Machine-learned estimates follow: all values approximate what the named method would give, and none is a calculation or measurement. Some random noise has been added.

The ML-estimated HSE06 data give the incremental interstitial binding energy for a single C4V defect in germanium after capturing a single H interstitial (remark: all defects neutral) as 3.5 eV.
If ML-estimated HSE06 is used for C on Hf's site next to W on Hf's site in monoclinic HfO2 (P21/c), the resulting binding energy (positive if they attract) (between neutral defects) is 0.8 eV.
Applied to a defect pair of a F substitutional on As and a Ru interstitial in CuAu-I ordered InGaAs2 (P-4m2, tetragonal, compositionally ordered alloy), ML-estimated HSE06 gives the E_b (neutral defects, isolated defects minus complex) as 1.22 eV.
The ML-estimated r²SCAN result for the interface segregation energy (lowest-energy interface site minus semiconductor bulk site) of the Se_Si substitutional defect sitting between the LaH$_2$ (relaxed from COD 1538926) film and the Si (111) surface (remark: an idealized interface) is about -1.3 eV.
The relaxed interfacial work of separation for the V (110)-on-LiTaO$_3$ (10$\bar{1}$0) interface carrying Cr at a dose of 6.4e14 cm^-2 (remark: not checked against measurements), according to ML-estimated r²SCAN, is about 1.8 J/m^2.
With ML-estimated r2SCAN+rVV10, the work of separation for a layer of Sc (0001) on a substrate of Ta-terminated Ta$_2$B (001) with 8.5 atoms of Cl per square nanometre sandwiched between them (remark: this method has passed no lab check, and failed one on pairs that react) is about 0.5 J/m^2.
In the case of a defect pair in 1L MoTe$_2$ with the Sb_Mo substitutional defect next to Nb at a site normally held by Te, the pair stabilization energy (energy saved by combining two neutral defects into a neutral complex) from ML-estimated HSE06 is 1.8 eV.
For Ba (110) on Sc$_2$O$_3$ (110) with 9.5e14 B atoms per square centimetre between them (remark: this method failed a lab check: a work of adhesion's change between two substrates), the ML-estimated r2SCAN+rVV10 relaxed work of adhesion is 1.0 J/m^2.
Evaluating the interfacial dopant segregation energy for vanadium at an interstitial site at the boundary between SiGe (100) and a film of Rh$_2$Ge (remark: an idealized interface) with ML-estimated r²SCAN gives -2.1 eV.
Entry for CuAu (101) on MoO$_2$ ($\bar{1}$01) with 9.2 atoms/nm² of H between them (remark: not checked against measurements): ML-estimated r²SCAN relaxed work of adhesion = 0.04 J/m^2.
Method: ML-estimated HSE06; property: binding energy (positive if they attract) (between neutral defects); structure: a defect pair of a Bi-for-Be substitution and interstitial Cl in wurtzite beryllium monoxide; value: 4.9 eV.
Next is the complex formed by interstitial Hf and O substituting for As in cubic gallium arsenide, where ML-estimated HSE06 puts the binding energy (positive if they attract) (between neutral defects) at 1.49 eV.
Evaluating the pair binding energy (neutral pair from neutral constituents, energy cost of separating the pair) for a pair made of interstitial Cu and a F atom occupying a S lattice site in cubic ZnS with ML-estimated HSE06 gives about 1.12 eV.
For the segregation energy (minimum dopant energy over interface sites minus its energy within the semiconductor) for interstitial Sc at the interface that Si (100) forms with NbCo$_2$Ga (remark: an idealized interface), the ML-estimated r²SCAN value is about -4.07 eV.
Note on the Ir (001)/β-gallia-type Al$_2$O$_3$ (100) boundary decorated with 10.7 atoms of S per square nanometre (remark: this method failed a lab check: a work of adhesion's change between two substrates): film-substrate work of separation (including relaxation, with the impurity remaining on the surface where it is more stable) with ML-estimated r2SCAN+rVV10 is 0.3 J/m^2.
ML-estimated HSE06 pair binding energy for neutral pair from neutral constituents (positive if bound) for a selenium atom occupying a carbon lattice site neighboring a niobium interstitial defect in 3C-SiC: about 0.1 eV.
The ML-estimated HSE06 result for the Eb (neutral pair from neutral constituents, > 0 is attractive) of Al_Si-Na_i in silicon-I is 1.7 eV.
As for an overlayer of Pd (111) on Mo$_2$C (101) with Mg at 14.2 atoms per nm² at the buried interface (remark: not checked against measurements), the relaxed work of separation (cost per unit area of detaching the film, with the impurity on the more favourable face) with ML-estimated r²SCAN comes out at about 2.9 J/m^2.
